Compound, Theory, Intrinsic resistivity at 300 K [μΩ-cm]
L12 TiRh3, ML-r2SCAN, 11.8